Estimated by a model fitted to DFT

* DyH₂(111) (Fm3̄m)/Na(110) (Im3̄m) interface: ML-estimated r2SCAN+rVV10 work of separation W_sep 0.6 J/m2
* Fm-3m PtIn2(111) on R-3m RbTmS2(10-14): ML-estimated r2SCAN+rVV10 (remark: this method failed a lab check: work of separation) work of separation W_sep 0.8 J/m2